Estimated by a model fitted to DFT

When H migration by the interstitial mechanism in NiSi2 (Fm-3m) (fluorite-type) is calculated with ML-estimated DFT (r2SCAN), the migration barrier is 0.41 eV. When Cr hopping between interstitial positions in cuprite Cu2O (q = +1) is calculated with ML-predicted DFT (r2SCAN), the migration barrier is 0.59 eV. When migration of the Cd_{Sc}–Vac_{Sc} pair in bixbyite Sc2O3 (q = -4) is calculated with ML-estimated hybrid DFT (HSE06), the migration barrier is 2.33 eV. When a Lu substitutional on Hf complexed with the O self-interstitial in monoclinic HfO2 is calculated with surrogate hybrid DFT (HSE06), the complex binding energy (positive if bound) for Lu_{Hf} (q = -1) + O_{i} (q = 0) → (Lu_{Hf}–O_{i}) (q = -1) is 0.3 eV. When Hf hopping between interstitial positions in diamond-cubic Ge (q = +2) is calculated with ML-hybrid DFT (HSE06), the migration barrier is 1.59 eV. When a La substitutional on Al complexed with a Te substitutional on O in sapphire (Al2O3) is calculated with surrogate hybrid DFT (HSE06), the complex binding energy (positive if bound) for La_{Al} (q = 0) + Te_{O} (q = 0) → (La_{Al}–Te_{O}) (q = 0) is 0.57 eV. When a vacancy of Hf next to a vacancy of Hf in HfSiO4 (I41/amd) is calculated with ML-predicted hybrid DFT (HSE06) (remark: shallow levels aren't counted), the (0/-2) transition level above the valence band is 1.81 eV. When La on Zr's site next to Na on Zr's site in HfZrO4 (Pc) (an ordered alloy) is calculated with estimated hybrid DFT (HSE06) (remark: shallow levels aren't counted), the (-2/-4) transition level above the valence band is 1.87 eV. When a Be substitutional on In complexed with a Ge substitutional on In in bixbyite In2O3 (Ia-3) is calculated with estimated hybrid DFT (HSE06), the complex binding energy (positive if bound) for Be_{In} (q = -1) + Ge_{In} (q = +1) → (Be_{In}–Ge_{In}) (q = 0) is 0.44 eV. We ran ML-estimated hybrid DFT (HSE06) on a Cl substitutional on C complexed with a Sn substitutional on C in 3C-SiC (F-43m) (remark: shallow levels aren't counted) and found that its (+2/+1) double donor level below the conduction band is 0.56 eV. We ran ML-predicted DFT (r2SCAN) on Fe hopping between interstitial positions in tetragonal ZrO2 (q = +2) and found that its migration barrier is 2.31 eV. When Sb on Si's site next to interstitial vanadium (V, which isn't a vacancy) in diamond cubic Si (Fd-3m) is calculated with ML-hybrid DFT (HSE06), the complex binding energy (positive if bound) for Sb_{Si} (q = +1) + vanadium_{i} (q = +1) → (Sb_{Si}–vanadium_{i}) (q = +2) is -0.2 eV.